Surrogate-model predictions

Q: What does surrogate r2SCAN+rVV10 give for a cubic TiW(111) [bcc (111)]/cubic ZnTe(111)A junction (remark: this method failed a lab check: work of separation)?
A: The work of separation (WoS) is 2.74 J/m2.

Q: What does surrogate r2SCAN+rVV10 give for P63/mmc Ti2AlN(0001) on P3112 V6C5(0001)?
A: The work of separation (WoS) is 6.86 J/m2.

Q: What does surrogate r2SCAN+rVV10 give for a cubic Pt(100)/cubic HoRh(111) junction?
A: The work of separation (WoS) is 4.47 J/m2.

Task: estimate the surrogate r2SCAN+rVV10 result for a cubic MgAg(110)/cubic Mg2Sn(110) junction (remark: this method failed a lab check: work of separation).
Answer: work of separation (WoS) 1.61 J/m2